ML estimates for known or invented materials

| Crystal | Theory | Remark | Dielectric constant κ (static) |
|---|---|---|---|
| amorphous Y61Zn21Si11Zr7 oxide | ML-DFT (r2SCAN) | a learned potential made the glass | 16.8 |
| amorphous Ge57Ti24Zr11Si8 oxide | ML-DFT (r2SCAN) | a learned potential made the glass | 9.3 |